Rough figures, taken from calculations and perturbed at random

Q: What does approximate HSE06 give for Nb on Hf's site next to a vacancy of Hf in monoclinic HfO2 (space group P21/c) (remark: Nb_Hf–v_Hf(-4) may not be converged; Nb_Hf–v_Hf can rearrange into a lower defect; v_Hf(-4) may not be converged)?
A: The E<sub>b</sub> for Nb<sub>Hf</sub><sup>0</sup> + V<sub>Hf</sub><sup>4-</sup> -> (Nb<sub>Hf</sub>–V<sub>Hf</sub>)<sup>4-</sup> (positive = bound) is 0.12 eV.

Q: What does approximate HSE06 give for the Ga-N pair (Ga<sub>Si</sub>–N<sub>O</sub>) in low quartz (silica)?
A: The E<sub>b</sub> for neutral defects (positive = bound) is 1.29 eV.